SrCa2Sc6O12 [P1, no. 1], point defect V_Ca, at the chemical potential limit most favorable to the defect
functional: ML-r2SCAN with HSE06 band edges
remark: further charges may be stable
formation energy with Fermi level in mid gap: 0.31 eV

Mg2CdFeS4 [I-42m, no. 121], point defect V_S, at the chemical potential limit most favorable to the defect
functional: ML-r2SCAN with HSE06 band edges
remark: further charges may be stable
formation energy with Fermi level in mid gap: 2.33 eV

strontium metasilicate (SrSiO3) [C2/c, no. 15], point defect H_i
functional: an ML model of the study of a defect (r2SCAN, against HSE06's band edges)
remark: further charges may be stable
defect's formation energy in mid-gap, under the growth that favours it: 1.12 eV

Ga2CS [P-4m2, no. 115], point defect C_S, at the chemical potential limit most favorable to the defect
functional: ML-r2SCAN with HSE06 band edges
remark: further charges may be stable
formation energy with Fermi level in mid gap: 3.26 eV

CaAgSb [Pnma], Li on Ca's site, in the growth that favours it most
functional: ML-r2SCAN with HSE06 band edges
remark: further charges may be stable
formation energy with Fermi level in mid gap: -0.27 eV

lithium orthogermanate (Li4GeO4) [Cmcm, no. 63], point defect As_Ge, at the chemical potential limit most favorable to the defect
functional: ML-r2SCAN with HSE06 band edges
remark: further charges may be stable
formation energy with Fermi level in mid gap: 0.31 eV

bismuth arsenate (BiAsO4) [Pnna, no. 52], point defect As_Bi, at the chemical potential limit most favorable to the defect
functional: ML-r2SCAN with HSE06 band edges
remark: further charges may be stable
formation energy with Fermi level in mid gap: 1.41 eV

Si5O(TaO4)6 [R-3], interstitial H, in the growth that favours it most
functional: ML-r2SCAN with HSE06 band edges
remark: further charges may be stable
formation energy with Fermi level in mid gap: -0.11 eV